Predictions of a model fitted to DFT for known or invented materials (not calculations):

| crystal | space group | method | remark | predicted band gap [eV] |
|---|---|---|---|---|
| Ta$_9$MnNb$_3$IrPt$_3$ | Pmmn | ML-r2SCAN | - | 0.0 |
| Co$_2$RhGa$_2$ | Cmcm | ML-r2SCAN | - | 0.0 |
| La$_4$P$_2$Se$_3$ | C2/c | ML-r2SCAN | - | 1.1 |
| K$_3$Mg$_{13}$Al$_{24}$SbPd | Cmmm | ML-r2SCAN | - | 0.0 |
| Ba$_3$Pd$_2$ | C2/m | ML-r2SCAN | - | 0.0 |
| Hf$_2$Ta$_8$Mn$_2$Ga$_3$Sn$_{17}$ | P3m1 | ML-r2SCAN | - | 0.0 |
| YSc$_3$Ge$_4$Bi$_4$O$_{20}$ | Ibam | ML-r2SCAN | - | 3.5 |
| CsY$_2$Cd$_2$Ag$_2$Au$_2$ | P6$_3$/mmc | ML-r2SCAN | - | 0.0 |
| NdBe$_2$AlCd$_2$Te$_8$ | P2$_1$/c | ML-r2SCAN+rVV10 | 4f levels left out | 1.0 |
| Y7ScZn4Rh12 | Imm2 | ML-r2SCAN | - | 0.0 |
| CaLaH$_5$ | I4$_1$md | ML-r2SCAN | - | 1.4 |
| Ba$_8$SrTe$_3$H$_{12}$ | C2/c | ML-r2SCAN+rVV10 | - | 2.5 |